Properties predicted by machine learning for possibly hypothetical materials

crystal	symmetry	functional	valence spin splitting [meV]
GeMoO5	P4bm	ML-r²SCAN + spin-orbit coupling	0.02